crystal & symmetry & functional & result \\
\hline
Cs2TiF6 & P63mc & ML-DFT (r2SCAN) & ε$_{∞}$ 2.3 \\
Cm AlGa3N4(010) [wurtzite (11-20)] on Pm-3m PbTiO3(100) & - & ML-r²SCAN+rVV10 with HSE06 band edges & valence band offset (AlGa$_{3}$N$_{4}$ relative to PbTiO$_{3}$) 0.4 eV \\